Predictions of a model fitted to DFT for materials that may not exist (not simulated directly)

We ran ML-r²SCAN+rVV10 on Ta2CCo2 [P-3m1, No. 164] and found that its real part of the dielectric function at 633 nm is 3.
We ran ML-DFT-r2SCAN on ZnPt2BaP [I-4m2, No. 119] and found that its real part of the dielectric function at 633 nm is 2.
When Sr9La9Si8Ni10 [Pm, No. 6] is calculated with ML-DFT-r2SCAN, the real part of the dielectric function at 633 nm is 2.
When BaS6SiP3 [P-6m2] is calculated with ML-DFT-r2SCAN, the real part of the dielectric function at 633 nm is 6.